Al₀.₉₃₇₅Ga₀.₀₆₂₅As₀.₅P₀.₅/Si₀.₉₃₇₅Sn₀.₀₆₂₅ grown on GaAs(001) by ML-HSE06 + SOC (remark: this method failed a lab check) → valence-band edge of Al₀.₉₃₇₅Ga₀.₀₆₂₅As₀.₅P₀.₅ above that of Si₀.₉₃₇₅Sn₀.₀₆₂₅ -0.7 eV
In₀.₅₆₂₅Al₀.₄₃₇₅P/In₀.₅Ga₀.₅As grown on Al₀.₀₆₂₅Ga₀.₉₃₇₅As(001) by ML-HSE06 + SOC (remark: this method failed a lab check) → valence-band edge of In₀.₅₆₂₅Al₀.₄₃₇₅P above that of In₀.₅Ga₀.₅As -0.9 eV
In₀.₁₂₅Al₀.₇₅Ga₀.₁₂₅As/AlAs₀.₃₁₂₅P₀.₆₈₇₅ grown on GaAs(001) by ML-HSE06 + SOC (remark: this method failed a lab check) → valence-band edge of In₀.₁₂₅Al₀.₇₅Ga₀.₁₂₅As above that of AlAs₀.₃₁₂₅P₀.₆₈₇₅ 0.4 eV
In₀.₂₅Ga₀.₇₅As₀.₁₂₅P₀.₈₇₅/Si₀.₈₇₅Ge₀.₁₂₅ grown on Ge(110) by ML-HSE06 + SOC (remark: this method failed a lab check) → valence-band edge of In₀.₂₅Ga₀.₇₅As₀.₁₂₅P₀.₈₇₅ above that of Si₀.₈₇₅Ge₀.₁₂₅ -0.3 eV
ZnS0.3125Se0.6875/In0.625Ga0.375P on In0.1875Al0.8125As(001) by ML-HSE06 + SOC (remark: this method failed a lab check) → valence-band edge of ZnS₀.₃₁₂₅Se₀.₆₈₇₅ above that of In₀.₆₂₅Ga₀.₃₇₅P -0.5 eV
AlP/GaAs₀.₁₂₅P₀.₈₇₅ grown on AlAs₀.₅P₀.₅(001) by ML-HSE06 + SOC (remark: this method failed a lab check) → valence-band edge of AlP above that of GaAs₀.₁₂₅P₀.₈₇₅ -0.7 eV
Al0.5Ga0.5Sb/Al0.9375Ga0.0625As0.5625Sb0.4375 on GaAs0.0625Sb0.9375(001) by ML-HSE06 + SOC (remark: this method failed a lab check) → valence-band edge of Al₀.₅Ga₀.₅Sb above that of Al₀.₉₃₇₅Ga₀.₀₆₂₅As₀.₅₆₂₅Sb₀.₄₃₇₅ 0.4 eV
In₀.₆₈₇₅Ga₀.₃₁₂₅P/Hg₀.₀₆₂₅Cd₀.₉₃₇₅S grown on InP(001) by ML-HSE06 + SOC (remark: this method failed a lab check) → valence-band edge of In₀.₆₈₇₅Ga₀.₃₁₂₅P above that of Hg₀.₀₆₂₅Cd₀.₉₃₇₅S 0.9 eV
Si₀.₆₈₇₅Ge₀.₁₈₇₅Sn₀.₁₂₅/Al₀.₅Ga₀.₅As₀.₇₅P₀.₂₅ grown on GaAs(001) by ML-HSE06 + SOC (remark: this method failed a lab check) → valence-band edge of Si₀.₆₈₇₅Ge₀.₁₈₇₅Sn₀.₁₂₅ above that of Al₀.₅Ga₀.₅As₀.₇₅P₀.₂₅ 0.6 eV
In₀.₂₅Ga₀.₇₅N/Mg₀.₂₅Cd₀.₀₆₂₅Zn₀.₆₈₇₅O grown on GaN(0001) by ML-HSE06 + SOC (remark: this method failed a lab check) → valence-band edge of In₀.₂₅Ga₀.₇₅N above that of Mg₀.₂₅Cd₀.₀₆₂₅Zn₀.₆₈₇₅O 0.4 eV
Al₀.₉₃₇₅Ga₀.₀₆₂₅As₀.₈₇₅P₀.₁₂₅/InP grown on GaAs(001) by ML-HSE06 + SOC (remark: this method failed a lab check) → valence-band edge of Al₀.₉₃₇₅Ga₀.₀₆₂₅As₀.₈₇₅P₀.₁₂₅ above that of InP -0.3 eV
In₀.₂₅Al₀.₇₅As₀.₃₇₅Sb₀.₆₂₅/In₀.₂₅Al₀.₁₂₅Ga₀.₆₂₅As₀.₁₈₇₅Sb₀.₈₁₂₅ grown on InP(001) by ML-HSE06 + SOC (remark: this method failed a lab check) → valence-band edge of In₀.₂₅Al₀.₇₅As₀.₃₇₅Sb₀.₆₂₅ above that of In₀.₂₅Al₀.₁₂₅Ga₀.₆₂₅As₀.₁₈₇₅Sb₀.₈₁₂₅ -0.4 eV
Al0.25Ga0.75As0.375P0.625/GaAs0.8125Sb0.1875 on Ge(110) by ML-HSE06 + SOC (remark: this method failed a lab check) → valence-band edge of Al₀.₂₅Ga₀.₇₅As₀.₃₇₅P₀.₆₂₅ above that of GaAs₀.₈₁₂₅Sb₀.₁₈₇₅ -0.7 eV
In₀.₃₇₅Al₀.₁₈₇₅Ga₀.₄₃₇₅As/GaAs₀.₁₈₇₅Sb₀.₈₁₂₅ grown on InAs₀.₉₃₇₅P₀.₀₆₂₅(001) by ML-HSE06 + SOC (remark: this method failed a lab check) → valence-band edge of In₀.₃₇₅Al₀.₁₈₇₅Ga₀.₄₃₇₅As above that of GaAs₀.₁₈₇₅Sb₀.₈₁₂₅ -0.4 eV
GaN/In₀.₀₆₂₅Ga₀.₉₃₇₅N grown on Mg₀.₂₅Zn₀.₇₅O(0001) by ML-HSE06 + SOC (remark: this method failed a lab check) → valence-band edge of GaN above that of In₀.₀₆₂₅Ga₀.₉₃₇₅N 0.0 eV
In0.8125Ga0.1875As/GaAs0.5625Sb0.4375 on In0.625Al0.375As(001) by ML-HSE06 + SOC (remark: this method failed a lab check) → valence-band edge of In₀.₈₁₂₅Ga₀.₁₈₇₅As above that of GaAs₀.₅₆₂₅Sb₀.₄₃₇₅ -0.3 eV
Al₀.₅Ga₀.₅As/In₀.₆₂₅Ga₀.₃₇₅P grown on In₀.₂₅Ga₀.₇₅P(110) by ML-HSE06 + SOC (remark: this method failed a lab check) → valence-band edge of Al₀.₅Ga₀.₅As above that of In₀.₆₂₅Ga₀.₃₇₅P 0.1 eV
Si0.59375Ge0.40625/Si on GaAs(110) by ML-HSE06 + SOC (remark: this method failed a lab check) → valence-band edge of Si₀.₅₉₃₇₅Ge₀.₄₀₆₂₅ above that of Si 0.2 eV
In₀.₉₃₇₅Al₀.₀₆₂₅As/InAs₀.₇₅Sb₀.₂₅ grown on In₀.₂₅Al₀.₇₅Sb(001) by ML-HSE06 + SOC (remark: this method failed a lab check) → valence-band edge of In₀.₉₃₇₅Al₀.₀₆₂₅As above that of InAs₀.₇₅Sb₀.₂₅ -0.1 eV
In0.5Al0.5As/Hg0.5625Cd0.4375Se0.9375Te0.0625 on InP(001) by ML-HSE06 + SOC (remark: this method failed a lab check) → valence-band edge of In₀.₅Al₀.₅As above that of Hg₀.₅₆₂₅Cd₀.₄₃₇₅Se₀.₉₃₇₅Te₀.₀₆₂₅ -0.1 eV
Zn₀.₈₁₂₅Cd₀.₁₈₇₅S/MgS grown on GaAs(001) by ML-HSE06 + SOC (remark: this method failed a lab check) → valence-band edge of Zn₀.₈₁₂₅Cd₀.₁₈₇₅S above that of MgS 1.1 eV
In₀.₆₂₅Al₀.₃₇₅P/In₀.₃₁₂₅Al₀.₆₈₇₅As₀.₀₆₂₅P₀.₉₃₇₅ grown on InP(001) by ML-HSE06 + SOC (remark: this method failed a lab check) → valence-band edge of In₀.₆₂₅Al₀.₃₇₅P above that of In₀.₃₁₂₅Al₀.₆₈₇₅As₀.₀₆₂₅P₀.₉₃₇₅ 0.0 eV
InP/AlAs₀.₅₆₂₅Sb₀.₄₃₇₅ grown on In₀.₀₆₂₅Al₀.₉₃₇₅P(001) by ML-HSE06 + SOC (remark: this method failed a lab check) → valence-band edge of InP above that of AlAs₀.₅₆₂₅Sb₀.₄₃₇₅ -0.5 eV
MgS₀.₃₁₂₅Se₀.₆₈₇₅/InAs grown on InP(001) by ML-HSE06 + SOC (remark: this method failed a lab check) → valence-band edge of MgS₀.₃₁₂₅Se₀.₆₈₇₅ above that of InAs -2.0 eV
MgS₀.₄₃₇₅Se₀.₅₆₂₅/Al₀.₁₂₅Ga₀.₈₇₅As₀.₇₅Sb₀.₂₅ grown on InP(110) by ML-HSE06 + SOC (remark: this method failed a lab check) → valence-band edge of MgS₀.₄₃₇₅Se₀.₅₆₂₅ above that of Al₀.₁₂₅Ga₀.₈₇₅As₀.₇₅Sb₀.₂₅ -2.3 eV
CdS₀.₉₃₇₅Te₀.₀₆₂₅/Al₀.₀₆₂₅Ga₀.₉₃₇₅As₀.₇₅Sb₀.₂₅ grown on InP(110) by ML-HSE06 + SOC (remark: this method failed a lab check) → valence-band edge of CdS₀.₉₃₇₅Te₀.₀₆₂₅ above that of Al₀.₀₆₂₅Ga₀.₉₃₇₅As₀.₇₅Sb₀.₂₅ -1.4 eV
AlAs/GaAs₀.₉₃₇₅Sb₀.₀₆₂₅ grown on Ge(110) by ML-HSE06 + SOC (remark: this method failed a lab check) → valence-band edge of AlAs above that of GaAs₀.₉₃₇₅Sb₀.₀₆₂₅ -0.7 eV
Mg0.125Zn0.875O/In0.125Ga0.875N on Al0.1875Ga0.8125N(10−10) by ML-HSE06 + SOC (remark: this method failed a lab check) → valence-band edge of Mg₀.₁₂₅Zn₀.₈₇₅O above that of In₀.₁₂₅Ga₀.₈₇₅N -0.2 eV
In₀.₆₂₅Ga₀.₃₇₅As/In₀.₃₇₅Ga₀.₆₂₅As₀.₈₁₂₅Sb₀.₁₈₇₅ grown on GaP₀.₀₆₂₅Sb₀.₉₃₇₅(001) by ML-HSE06 + SOC (remark: this method failed a lab check) → valence-band edge of In₀.₆₂₅Ga₀.₃₇₅As above that of In₀.₃₇₅Ga₀.₆₂₅As₀.₈₁₂₅Sb₀.₁₈₇₅ -0.2 eV
In₀.₄₃₇₅Ga₀.₅₆₂₅Sb/In₀.₂₅Al₀.₀₆₂₅Ga₀.₆₈₇₅Sb grown on InAs(001) by ML-HSE06 + SOC (remark: this method failed a lab check) → valence-band edge of In₀.₄₃₇₅Ga₀.₅₆₂₅Sb above that of In₀.₂₅Al₀.₀₆₂₅Ga₀.₆₈₇₅Sb 0.1 eV
In₀.₆₈₇₅Al₀.₀₆₂₅Ga₀.₂₅As/GaAs grown on GaAs(110) by ML-HSE06 + SOC (remark: this method failed a lab check) → valence-band edge of In₀.₆₈₇₅Al₀.₀₆₂₅Ga₀.₂₅As above that of GaAs 0.3 eV
Zn₀.₅₆₂₅Cd₀.₄₃₇₅S₀.₆₂₅Te₀.₃₇₅/Hg₀.₅₆₂₅Mg₀.₄₃₇₅S grown on Zn₀.₆₂₅Cd₀.₃₇₅Se(001) by ML-HSE06 + SOC (remark: this method failed a lab check) → valence-band edge of Zn₀.₅₆₂₅Cd₀.₄₃₇₅S₀.₆₂₅Te₀.₃₇₅ above that of Hg₀.₅₆₂₅Mg₀.₄₃₇₅S 0.9 eV